Estimates, from a fitted model

Columns: ML-estimated average atomic volume [Å³]; ML-estimated bulk modulus [GPa]; ML-estimated melting temperature [K]
Ba$_{3}$Fe$_{2}$As$_{3}$F$_{9}$ | 17.99, 44.2, 1100
Ca$_{2}$SrTeO$_{6}$ | 13.62, 121, 2300
KBaAlS3 | 27.7, 28.6, 1300
V6Cr4Ni3O24 | 11.59, 108, 1600
RbHo$_{2}$Ag$_{3}$N$_{5}$ | 15.74, 86, 1200
Si$_{5}$H$_{2}$FPtN | 15.24, 61, 970
K$_{2}$FeSe$_{2}$O$_{8}$ | 15.33, 42.2, 980
SrCu3Ru4S12 [Im-3] | 16.60, 116, 1300
YbCrAs$_{3}$ | 18.99, 86, 1300
Li$_{15}$Ru$_{4}$ | 16.80, 28.7, 640
Sr3YTa3O12 [R-3] | 13.52, 132, 2000
Ca$_{2}$NCl | 19.09, 66, 1800
Ge$_{2}$Pd$_{15}$ | 14.69, 183, 1500
GdLu$_{3}$ | 29.9, 45.7, 1700
Rb2AgBiCl6 | 30.5, 26.8, 760
Bi$_{3}$Pr$_{5}$O$_{12}$ | 16.55, 80, 1700
Cs2Yb0.2Tm0.8Cl4 [I4/mmm] | 36.2, 17.6, 1000
Sn8Na9N3O2 | 22.3, 31.1, 820
Rb$_{3}$Au$_{5}$Br | 29.1, 30.6, 960
C$_{5}$H$_{10}$V$_{3}$O$_{2}$Br$_{3}$I$_{4}$ | 17.78, 13.1, 590
CoH$_{4}$Cl$_{2}$N$_{2}$ | 12.27, 21.2, 500
Sc$_{6}$MoH$_{9}$PBr$_{3}$ | 13.40, 63, 1300
Rb$_{2}$La$_{2}$Sb$_{2}$S$_{9}$ | 27.8, 24.6, 1100
RbSrInS$_{3}$ | 28.8, 28.8, 1300